Estimates, from a fitted model

Columns: ML-estimated volume per atom [Å³ per atom]; ML-estimated hardness [GPa]; ML-estimated Debye temperature [kelvins]; ML-estimated bulk modulus B [GPa]; ML-estimated heat of formation [eV/atom]
K4Sr4Cl10O, 28.6 0.60 230 26.3 -2.6
HoGaPtO4, 12.20 9.2 370 176 -2.4
Cs3K(MoO4)2, 21.3 1.61 200 25.3 -2.2
Cmcm Hf3RhH4, 10.73 6.2 330 148 -0.61
CsErP4S12, 26.0 1.61 200 16.5 -0.75
TmAs2, 20.9 4.91 270 82 -1.0
C2/m AgSbTe3F6, 20.0 1.53 170 27.3 -1.5
C10H8FeCl1.8I0.2N2, 12.19 1.88 260 12.8 -0.06
NaCeSi2, 22.9 4.39 310 56 -0.52
TlInSiSe4, 28.5 1.57 170 23.6 -0.60
Na6As4Pb3Se16, 27.3 0.90 160 22.6 -0.54
SnSb1.1Bi0.9Te4, 32.2 0.60 160 33.7 -0.24
Tb2SiMnO6, 11.70 9.0 460 161 -3.4
P21/c BaNbNO6, 14.29 2.13 290 51 -2.0
Mn2Ho3N8Si6BrO6, 13.42 9.4 480 135 -2.2
CaAl2Pd, 19.51 5.2 350 77 -0.68
InNb4S8, 20.1 4.73 300 77 -1.2
NaEuF4, 13.49 2.79 340 66 -3.8
LiSmNb3P7O27, 13.89 6.6 420 44.1 -2.7
P2_1/m Sn(N3)Cl, 18.22 1.86 230 21.8 0.10
Ti2PClO4, 14.51 6.1 440 58 -2.6
Rb4Zn5P6O22, 15.42 3.85 320 32.6 -2.4
BaNd2MnO5, 15.20 6.0 350 114 -3.2
Na9Gd3Si12O32F2, 13.26 5.7 490 76 -3.1